Estimates from a network trained on simulations for known or invented materials:

When Zr4Al (space group No. 72) is calculated with ML-r2SCAN meta-GGA, the absorptive part ε_2 of the complex permittivity for 633 nm light is 23.5.
We ran ML-r2SCAN meta-GGA on Ca12Ti4InAg4Rh7 (space group P-62m) and found that its absorptive part ε_2 of the complex permittivity for 633 nm light is 15.6.
When BaYPb (space group P4/nmm) is calculated with ML-r2SCAN meta-GGA, the absorptive part ε_2 of the complex permittivity for 633 nm light is 14.7.
We ran ML-r2SCAN meta-GGA on HfRhPdZn (space group No. 119) and found that its absorptive part ε_2 of the complex permittivity for 633 nm light is 19.0.
We ran ML-r2SCAN meta-GGA on Y4N7 (space group No. 14) and found that its absorptive part ε_2 of the complex permittivity for 633 nm light is 3.8.
When V5MnRu4 (space group No. 123) is calculated with ML-r2SCAN meta-GGA, the absorptive part ε_2 of the complex permittivity for 633 nm light is 30.7.
When AgPt2In4 (space group No. 62) is calculated with ML-r2SCAN meta-GGA, the absorptive part ε_2 of the complex permittivity for 633 nm light is 13.1.
We ran ML-r2SCAN meta-GGA on Zr5IrLi4 (space group P4/mmm) and found that its absorptive part ε_2 of the complex permittivity for 633 nm light is 20.3.
We ran ML-r2SCAN meta-GGA on SrAu3In4 (space group P4/mmm) and found that its absorptive part ε_2 of the complex permittivity for 633 nm light is 17.5.
When Hf2AuAl6 (space group No. 164) is calculated with ML-r2SCAN meta-GGA, the absorptive part ε_2 of the complex permittivity for 633 nm light is 28.3.
We ran ML-r2SCAN meta-GGA on ScAgAu2Zn2 (space group No. 164) and found that its absorptive part ε_2 of the complex permittivity for 633 nm light is 12.9.
We ran ML-r2SCAN meta-GGA on Y6Ag7CSe3S7 (space group No. 11) and found that its absorptive part ε_2 of the complex permittivity for 633 nm light is 2.8.
When Pt6AgZn2 (space group No. 69) is calculated with ML-r2SCAN meta-GGA, the absorptive part ε_2 of the complex permittivity for 633 nm light is 18.1.
When Sc2MgAg2 (space group No. 12) is calculated with ML-r2SCAN meta-GGA, the absorptive part ε_2 of the complex permittivity for 633 nm light is 12.4.
When Sr4GaP4 (space group No. 137) is calculated with ML-r²SCAN+rVV10, the absorptive part ε_2 of the complex permittivity for 633 nm light is 1.8.
We ran ML-r2SCAN meta-GGA on Sc3Rh4Ge (space group No. 123) and found that its absorptive part ε_2 of the complex permittivity for 633 nm light is 14.2.
When HfTaNbAgPd2 (space group No. 35) is calculated with ML-r2SCAN meta-GGA, the absorptive part ε_2 of the complex permittivity for 633 nm light is 23.5.
When VW2Ru (space group No. 47) is calculated with ML-r2SCAN meta-GGA, the absorptive part ε_2 of the complex permittivity for 633 nm light is 33.4.
When CaMg6Ga2 (space group No. 99) is calculated with ML-r2SCAN meta-GGA, the absorptive part ε_2 of the complex permittivity for 633 nm light is 22.0.
We ran ML-r2SCAN meta-GGA on ZrPdCuGa (space group No. 216) and found that its absorptive part ε_2 of the complex permittivity for 633 nm light is 15.9.
When Pd14AlSb (space group P4/mmm) is calculated with ML-r2SCAN meta-GGA, the absorptive part ε_2 of the complex permittivity for 633 nm light is 19.6.
We ran ML-r2SCAN meta-GGA on MgHf4Ir15 (space group No. 123) and found that its absorptive part ε_2 of the complex permittivity for 633 nm light is 23.4.
We ran ML-r2SCAN meta-GGA on SiAg5Zn6 (space group No. 71) and found that its absorptive part ε_2 of the complex permittivity for 633 nm light is 20.8.
We ran ML-r2SCAN meta-GGA on Sr4Ag3Ga (space group No. 25) and found that its absorptive part ε_2 of the complex permittivity for 633 nm light is 8.9.